Estimates, from a fitted model

For each compound: ML-estimated elastic constant c13 [gigapascals]; ML-estimated bulk modulus B [GPa]
TbMg9Fe4Ge6, 38, 81
MnRuO3, 130, 183
YbCl4, 7.5, 16.3
CrC2 (space group P6222), 110, 218
CsP3 (space group I4/mcm), 9, 12.4
Ge5N6O25, 23, 24.1
Ba0.96Sr0.04BrF, 33, 42.5
Ca0.7La0.3Mg2 (space group #194), 17, 32.7
ZrSeO, 69, 125
LaV2BiO8, 69, 100
VAl2, 57, 121
LaAs2Ir2 (space group #139), 120, 147
LuSbO4, 120, 171
FeN0.99O0.01, 140, 192
Re0.99P0.01, 210, 376
Cs0.7Tl0.3NiCl3, 12, 21.8
NbRu2, 180, 275